Surrogate-model predictions

Al(100)/Ca₃PN(110) interface
functional: ML-r²SCAN+rVV10
remark: this method failed a lab check: work of separation
work of separation: 1.1 J/m²

BaMg₂P₂(0001)/SrO(100) interface
functional: ML-r²SCAN+rVV10
work of separation: 1.13 J/m²

YSe(100)/Nb₃B₄(001) interface
functional: ML-r²SCAN+rVV10
work of separation: 1.91 J/m²

Li(111)/LuPO₄(110) interface
functional: ML-r²SCAN+rVV10
remark: this method failed a lab check: work of separation
work of separation: 0.98 J/m²

K₂Te(111)/CuAlSe₂(103) interface
functional: ML-r²SCAN+rVV10
work of separation: 0.34 J/m²

cubic TaN(100)/CdZnTe₂(112) [zincblende (110)] interface
functional: ML-r²SCAN+rVV10
remark: this method failed a lab check: work of separation
work of separation: 0.81 J/m²

Cd(0001)/KLaTe₂(0001) interface
functional: ML-r²SCAN+rVV10
remark: this method failed a lab check: work of separation
work of separation: 0.24 J/m²

Au(111)/NiSi₂(111) interface
functional: ML-r²SCAN+rVV10
work of separation: 2.24 J/m²

Lu₂Ti₂O₇(100)/SrSe(100) interface
functional: ML-r²SCAN+rVV10
work of separation: 0.5 J/m²

Fe₂B(101)/MnIr(112) interface
functional: ML-r²SCAN+rVV10
work of separation: 4.12 J/m²

Ag(111) in contact with HfSiO₄(101)
functional: ML-r²SCAN+rVV10
remark: this method failed a lab check: a work of adhesion's change between two substrates
work of separation: 0.94 J/m²

K₂S(110)/NaAlF₄(010) interface
functional: ML-r²SCAN+rVV10
work of separation: 0.52 J/m²

Pm-3m TiIr3(110) on Pm-3m MgAg(100)
functional: ML-r²SCAN+rVV10
work of separation: 3.64 J/m²

SrHfO₃(101)/AlAs(100) interface
functional: ML-r²SCAN+rVV10
work of separation: 1.99 J/m²

Pbca PdSe2(001) on P63/mmc InGaO3(11-20)
functional: ML-r²SCAN+rVV10
work of separation: 0.58 J/m²

Cu(111) in contact with CoSi(001)
functional: ML-r²SCAN+rVV10
remark: this method has passed no lab check, and failed one on pairs that react
work of separation: 3.27 J/m²

TbHg(100)/MoC(101̄1) interface
functional: ML-r²SCAN+rVV10
work of separation: 3.63 J/m²

MoGe₂(101)/BaI₂(101) interface
functional: ML-r²SCAN+rVV10
remark: this method failed a lab check: work of separation
work of separation: 0.7 J/m²

Cr(110) in contact with Li₂SiO₃(100)
functional: ML-r²SCAN+rVV10
remark: this method failed a lab check: a work of adhesion's change between two substrates
work of separation: 0.73 J/m²

Nb₂GaC(0001)/WO₃(001) interface
functional: ML-r²SCAN+rVV10
remark: this method failed a lab check: work of separation
work of separation: 2.93 J/m²

Pm-3m NbRh3(100) on R-3 Pd20Te7(01-12)
functional: ML-r²SCAN+rVV10
work of separation: 4 J/m²

Al(111) in contact with polar orthorhombic hafnia-type HfO₂(210)
functional: ML-r²SCAN+rVV10
remark: this method failed a lab check: a work of adhesion's change between two substrates
work of separation: 1.27 J/m²

Y₂C₃(100)/Ba₂OTe(001) interface
functional: ML-r²SCAN+rVV10
remark: this method failed a lab check: work of separation
work of separation: 0.57 J/m²

Ti₃Al(101̄0)/Pt₂Si(101) interface
functional: ML-r²SCAN+rVV10
work of separation: 3.94 J/m²

ThNi₂(101̄0)/rhombohedral GeTe(112̄0) interface
functional: ML-r²SCAN+rVV10
remark: this method failed a lab check: work of separation
work of separation: 3.05 J/m²

Pm-3m TiIr3(110) on P42/mnm NiF2(110)
functional: ML-r²SCAN+rVV10
remark: this method failed a lab check: work of separation
work of separation: 1.36 J/m²

Pt₂Si(100)/La₂O₂Te(103) interface
functional: ML-r²SCAN+rVV10
remark: this method failed a lab check: work of separation
work of separation: 1.34 J/m²

β-W(100)/c-BN(100) interface
functional: ML-r²SCAN+rVV10
remark: this method failed a lab check: work of separation
work of separation: 4.39 J/m²

Pm-3n Nb3Ge(110) on Pm-3m Ni3Si(100)
functional: ML-r²SCAN+rVV10
work of separation: 4.8 J/m²

Pnma Nb2C(100) on P4/mmm K2PdCl4(111)
functional: ML-r²SCAN+rVV10
remark: this method failed a lab check: work of separation
work of separation: 2.52 J/m²

HfSi(210)/Cs₂TeCl₆(100) interface
functional: ML-r²SCAN+rVV10
remark: this method failed a lab check: work of separation
work of separation: 0.41 J/m²

Im-3m W(110) on I4/mmm KrF2(101)
functional: ML-r²SCAN+rVV10
remark: this method failed a lab check: work of separation
work of separation: 5 J/m²